Machine-learning estimates, not calculations

With estimated r2SCAN+rVV10, we obtain for Pnnm CrB4(100) on Im-3m Li(110) a work of separation of 3.55 J/m².
Calculations on Fm-3m CoSi2(111) on P-3m1 Ta2C(01-11) with estimated r2SCAN+rVV10 yield a work of separation of 3.36 J/m².
With estimated r2SCAN+rVV10, we obtain for antiperovskite Ti3InN(111) with an orthorhombic VB(010) overlayer a work of separation of 4.37 J/m².
With estimated r2SCAN+rVV10, we obtain for cubic ScSe(100) with a cubic YSe(100) overlayer a work of separation of 0.46 J/m².
Calculations on P-3m1 PtTe2(0001) on P63/mmc Zr3Al3C5(0001) with estimated r2SCAN+rVV10 yield a work of separation of 1.44 J/m².
With estimated r2SCAN+rVV10, we obtain for α-BaCu2S2(001) with an orthorhombic Ag3Sn(001) overlayer (remark: this method failed a lab check: work of separation) a work of separation of 1.2 J/m².
Calculations on orthorhombic Bi2S3(100) with a cubic KCl(110) overlayer with estimated r2SCAN+rVV10 yield a work of separation of 0.26 J/m².
With estimated r2SCAN+rVV10, we obtain for tetragonal K2PdCl4(001) with a tetragonal Ti5Si4(001) overlayer (remark: this method failed a lab check: work of separation) a work of separation of 1.96 J/m².
Calculations on trigonal CaMg2N2(0001) with a hcp Os(0001) overlayer with estimated r2SCAN+rVV10 (remark: this method failed a lab check: work of separation) yield a work of separation of 1.59 J/m².
With estimated r2SCAN+rVV10, we obtain for tetragonal Ni2B(110) with an AlB2-type YSi2(10-11) overlayer a work of separation of 3.62 J/m².
Calculations on AlB2-type YbSi2(10-11) with a β′-TaRu(110) overlayer with estimated r2SCAN+rVV10 yield a work of separation of 3.31 J/m².
With estimated r2SCAN+rVV10, we obtain for CsCl-type YbPd(110) with a tetragonal Ti5Si4(101) overlayer a work of separation of 2.61 J/m².